{"compound": "ZrRb₃F₇", "space_group": "Cm, no. 8", "method": "ML-r2SCAN meta-GGA", "static relative permittivity": 7}
{"compound": "Ca₃Ag₄", "space_group": "I4/mmm, no. 139", "method": "ML-r2SCAN meta-GGA", "plasma frequency [eV]": 5.1}
{"compound": "BaTi7As4O25", "space_group": "P3", "method": "ML-r2SCAN+rVV10", "heat of formation [eV/atom]": -2.6}
{"compound": "Mn₂As₃O₈", "space_group": "C2/m, no. 12", "method": "ML-r2SCAN+U", "hole effective mass mh* [m0]": 4}
{"compound": "Au₃Lu₃Sb₄", "space_group": "R32, no. 155", "system": "(10-14) facet, from the bulk band edges", "method": "ML-HSE06 hybrid DFT", "E_vac − E_VBM [eV]": 4.8}
{"compound": "CsAuSe₂O₈", "space_group": "C2/m, no. 12", "method": "ML-r2SCAN meta-GGA", "electron effective mass [m0]": 2.4}
{"compound": "BaLaCuTe3", "space_group": "P21/m", "method": "ML-r2SCAN+rVV10", "hole effective mass mh* [m0]": 0.9}
{"compound": "2H delafossite silver aluminate", "system": "point defect Va_O×, O-rich", "method": "ML-r2SCAN meta-GGA", "E_f [eV]": 5.0}
{"compound": "InGaAs₂ (110)–CoSn₂ interface", "method": "ML-r2SCAN with HSE06 band edges", "remark": "this method failed a lab check", "electron injection barrier [eV]": 0.0}
{"compound": "Ca₃Sc₂Se₆O₁₈", "space_group": "R-3c, no. 167", "method": "ML-r2SCAN meta-GGA", "hole effective mass mh* [m0]": 12}
{"compound": "Cu2AuIn4", "space_group": "R-3m", "method": "ML-r2SCAN meta-GGA", "plasma frequency [eV]": 7.4}
{"compound": "K₂AuI₅O₁₅", "space_group": "P3m1, no. 156", "system": "at 300 K", "method": "ML-r2SCAN meta-GGA", "isotopically pure lattice thermal conductivity [W m-1 K-1]": 0.9}